{"compound": "Zr29.1Y5.1O65.8 glass", "method": "ML-r²SCAN+rVV10", "remark": "a learned potential made the glass", "formation energy [eV/atom]": -3.70}
{"compound": "cubic La6PtGa", "space_group": "No. 200", "method": "ML-r²SCAN", "predicted band gap [eV]": 0.00}
{"compound": "LaAl0.75Sc0.25O3–LaGaO3 heterointerface on a (001) CaZr0.5Ge0.5O3 substrate", "method": "an ML model of a dielectric-dependent hybrid+SOC", "remark": "this method failed a lab check", "electron barrier from the first layer into the second [eV]": -0.32}
{"compound": "monoclinic Ag16Cd7GaMoSi7Te8Se24", "space_group": "No. 8", "method": "ML-r²SCAN+rVV10", "bulk modulus [GPa]": 48.3}
{"compound": "cubic Ni2MnRh", "space_group": "No. 225", "system": "single Rh ↔ Mn site swap, charge: 0", "method": "ML-r²SCAN", "energy to exchange two nearby atoms [eV]": 0.16}
{"compound": "La16.1W14.9O68.9 glass", "method": "ML-r²SCAN+rVV10", "remark": "a learned potential made the glass", "density [g/cm³]": 6.34}
{"compound": "rhombohedral Y4Rh3Cu9", "space_group": "No. 166", "method": "ML-r²SCAN", "predicted band gap [eV]": 0.00}
{"compound": "AgMg(110) in contact with LiYF4(112) (scheelite structure)", "method": "ML-r²SCAN+rVV10 with HSE06 band edges", "electron barrier [eV]": 3.00}
{"compound": "cubic CeV2MoPtN3", "space_group": "No. 225", "method": "ML-PBEsol+SOC", "resistivity at 300 K [μΩ cm]": 60}
{"compound": "triclinic C8H8Ag2N4O5S", "space_group": "No. 2", "method": "ML-HSE", "electronic permittivity": 3.14}
{"compound": "HfW/amorphous SiO2 gate stack", "method": "ML-r²SCAN", "remark": "a learned potential made the glass", "unrelaxed work of separation [J/m²]": 3.05}
{"compound": "monoclinic SrAg2TiSe2S2", "space_group": "No. 5", "system": "(100) face, from the bulk band edges", "method": "ML-HSE", "ionization potential [eV]": 5.24}
{"compound": "tetragonal PaZr3Mo4", "space_group": "No. 123", "system": "(312) face", "method": "ML-r²SCAN", "work function [eV]": 3.48}
{"compound": "KHf2", "space_group": "P3m1", "method": "ML-r²SCAN", "resistivity at 300 K [μΩ cm]": 53}
{"compound": "tetragonal IrCu6Au", "space_group": "No. 123", "method": "ML-r²SCAN", "plasma frequency [eV]": 5.05}
{"compound": "monoclinic ZnGeS3", "space_group": "No. 8", "method": "ML-HSE", "electronic permittivity": 5.36}
{"compound": "cubic AgAu2", "space_group": "No. 205", "method": "ML-r²SCAN", "resistivity at 300 K [μΩ cm]": 4.9}
{"compound": "ZrCuCd", "space_group": "P4/nmm", "method": "ML-r²SCAN", "plasma frequency [eV]": 4.45}
{"compound": "Sr0.5Pb0.5Zr0.75Hf0.25O3/CaHf0.5Sn0.5O3 on BaSnO3(001)", "method": "an ML model of a dielectric-dependent hybrid+SOC", "remark": "this method failed a lab check", "electron barrier from the first layer into the second [eV]": 0.74}
{"compound": "hexagonal PtSi", "space_group": "No. 194", "method": "ML-r²SCAN", "plasma frequency [eV]": 7.27}
{"compound": "YLuO3–K0.5Ag0.5NbO3 heterointerface on a (001) SrTiO3 substrate", "method": "an ML model of a dielectric-dependent hybrid+SOC", "remark": "this method failed a lab check", "hole barrier from the first layer into the second [eV]": -0.04}
{"compound": "CaCrTeO6", "space_group": "P312", "method": "ML-r²SCAN+rVV10", "bulk modulus [GPa]": 117}
{"compound": "orthorhombic La3Al5", "space_group": "No. 40", "method": "ML-r²SCAN", "energy of formation [eV per atom]": -0.45}
{"compound": "tetragonal RbLiMnSe2", "space_group": "No. 119", "method": "ML-r²SCAN+rVV10, without spin-orbit coupling, over all directions", "mean electron mass [electron masses]": 1.81}